Estimated by a model fitted to DFT

ML-estimated HSE06 run on β-trisilicon tetranitride (space group P63/m), K_i–Fe_i complex finished: pair binding energy for Fe_i⁰ + K_i⁻¹ → (Fe_i–K_i)⁻¹ (positive if bound) = 1.29 eV
ML-estimated HSE06 run on cubic boron monoarsenide, H_i–La_B complex finished: pair binding energy for Fermi level in the middle of the gap (positive if bound) = 0.49 eV